Surrogate-model predictions

## RhSi(100)/AuSn(10-11) junction
ML-predicted r2SCAN+rVV10 results
work of separation per unit area: 1.8 J/m2

## C2/m AlWO4(20-1) on I-42d CuGaSe2(101)
ML-predicted r2SCAN+rVV10 results
work of separation per unit area: 0.8 J/m2

## SrHg(110)/fcc Co(110) junction
ML-predicted r2SCAN+rVV10 results
work of separation per unit area: 2.2 J/m2

## SrTl(111)/SiGe(110) junction
ML-predicted r2SCAN+rVV10 results
remark: this method failed a lab check: work of separation
work of separation per unit area: 1.7 J/m2

## HfB2(10-11)/Ta2Se(001) junction
ML-predicted r2SCAN+rVV10 results
work of separation per unit area: 0.9 J/m2

## LaTe(100)/RhSi(110) junction
ML-predicted r2SCAN+rVV10 results
work of separation per unit area: 1.9 J/m2

## F-43m HfPdSn(110) on Fm-3m NiO(100)
ML-predicted r2SCAN+rVV10 results
work of separation per unit area: 1.3 J/m2

## Im-3m Na(111) on Fm-3m Ag(111)
ML-predicted r2SCAN+rVV10 results
work of separation per unit area: 1.1 J/m2

## Ti3AlN(110)/Co2FeAl(110) junction
ML-predicted r2SCAN+rVV10 results
work of separation per unit area: 4.6 J/m2

## V3B4(001)/YMg(110) junction
ML-predicted r2SCAN+rVV10 results
work of separation per unit area: 3.2 J/m2

## hexagonal CdSe(10-10)/BaTe2(100) junction
ML-predicted r2SCAN+rVV10 results
work of separation per unit area: 0.8 J/m2

## RhF3(10-14)/cubic C(110) junction
ML-predicted r2SCAN+rVV10 results
work of separation per unit area: 2.8 J/m2

## Mo3Te4(10-11)/BaHCl(001) junction
ML-predicted r2SCAN+rVV10 results
remark: this method failed a lab check: work of separation
work of separation per unit area: 0.3 J/m2

## Pt2B(10-10)/CaSe(100) junction
ML-predicted r2SCAN+rVV10 results
remark: this method failed a lab check: work of separation
work of separation per unit area: 1 J/m2

## Mg-terminated KMgF3(001)/Ba(110) interface
ML-predicted r2SCAN+rVV10 results
remark: this method failed a lab check: a work of adhesion's change between two substrates
interface separation energy: 0.5 J/m2

## LuPd(111)/SrBi2O4(100) junction
ML-predicted r2SCAN+rVV10 results
remark: this method failed a lab check: work of separation
work of separation per unit area: 1 J/m2